{"compound": "Sm₂ThS₅", "space_group": "Pnma", "system": "temperature: 300", "method": "ML-r²SCAN+rVV10", "mean lattice thermal conductivity with one isotope of each element at 300 K by the Boltzmann equation in r2SCAN [W/(m K)]": 2.86}
{"compound": "HfGe₃O₈", "space_group": "P2/c", "system": "temperature: 300 K", "method": "ML-r2SCAN", "isotopically pure lattice thermal conductivity [W/(m K)]": 13.2}
{"compound": "Gd4Sn3O12", "space_group": "P1", "system": "at 300 K", "method": "ML-r2SCAN", "isotopically pure lattice thermal conductivity [W/(m K)]": 3.7}
{"compound": "Ba2Ca5Zn2As6", "space_group": "P-1", "system": "at 300 K", "method": "ML-r²SCAN+rVV10", "isotopically pure lattice thermal conductivity [W/(m K)]": 1.49}